Machine-learning estimates, not calculations

formula & case & method & migration barrier [eV] \\
\hline
tetragonal ZrO$_2$ & La$_{\mathrm{i}}$ diffusion, +3 charge state & surrogate r2SCAN & 2.24 \\
zinc-blende ZnSe & vacancy-assisted diffusion of substitutional Be on Zn sites, -2 charge state & surrogate r2SCAN & 1.47 \\
4H-SiC & vacancy-assisted diffusion of substitutional S on Si sites, neutral & ML-predicted HSE06 & 5.51 \\
ordered zinc-blende InGaAs$_2$ & Hf$_{\mathrm{i}}$ diffusion, +4 charge state & surrogate r2SCAN & 1.56 \\